Hf<sub>2</sub>NAl (space group P6<sub>3</sub>/mmc) by ML-r2SCAN+rVV10 → predicted band gap 0.00 eV
RbNaBeBr<sub>4</sub> (space group P2<sub>1</sub>/m) by ML-r2SCAN+rVV10 → m<sub>h</sub> 1.64 m0
CuInSeS (space group I2<sub>1</sub>2<sub>1</sub>2<sub>1</sub>), Cu-site vacancy (V<sub>Cu</sub>) by ML-DD-RSH-CAM (remark: further charges may be stable) → (0/−1) thermodynamic transition level above the valence band edge 0.08 eV
amorphous Ge20Si6Sb9S53Te12 by ML-r2SCAN+D3 (remark: a learned potential made the glass) → predicted band gap excluding tail states 1.87 eV